Calculated results with some random noise added

Calculations on oxygen-site fluorine paired with an oxygen monovacancy in monoclinic ZrO₂ [P2₁/c] with approximate HSE06 yield an ε(+1/0) − E_v of 5.13 eV.
Calculations on Ti on Hf's site next to interstitial F in monoclinic HfO2 [P21/c] with approximate HSE06 (remark: the host may rearrange around Ti_Hf–F_i(0); Ti_Hf–F_i can rearrange into a lower defect) yield an acceptor ionization energy (0/−1) of 2.1 eV.
Calculations on gallium-site hafnium paired with gallium-site lithium in monoclinic Ga₂O₃ with approximate HSE06 yield an acceptor ionization energy (0/−1) of 1.28 eV.
Calculations on a hafnium–oxygen divacancy in HfZrO₄ [Pc] (chemically ordered alloy) with approximate HSE06 yield an ε(−2/−3) − E_v of 4.91 eV.
Calculations on carbon-site nitrogen paired with carbon-site sulfur in 4H-SiC with approximate HSE06 (remark: at or just beyond a band edge in HSE06) yield an acceptor ionization energy (0/−1) of 3.37 eV.
Calculations on gallium-site calcium paired with gallium-site manganese in GaN with approximate HSE06 yield an acceptor ionization energy (0/−1) of 2.24 eV.
Calculations on aluminum-site beryllium paired with aluminum-site gallium in AlN with approximate HSE06 yield an acceptor ionization energy (0/−1) of 0.95 eV.
Calculations on an aluminum monovacancy in theta-Al₂O₃ with approximate HSE06 (remark: v_Al(+2) can rearrange into a lower defect; the host may rearrange around v_Al(+2); the host may rearrange around v_Al(+1)) yield an ε(+2/+1) − E_v of 0.3 eV.